Estimates, from a fitted model

Columns: ML-estimated enthalpy of formation [eV/at.]; ML-estimated modulus of rigidity [GPa]; ML-estimated melting point T_m [K]; ML-estimated mean atomic volume [Å³ per atom]
IrCu = 0.07 97 1674 13.05
Ga4C3 = 0.16 91 1389 12.69
VS0.9908O0.0522 = -1.2 73 2047 14.04
Be2TeBr2 = -0.9 12.8 954 25.4
TaGdS4 = -1.6 31.3 1621 21.5
Cd2C = 0.58 44.3 963 16.28
Cs3TlK6 = -0.05 1.28 385 79.0
N15Ge4 = 0.44 32.9 675 13.27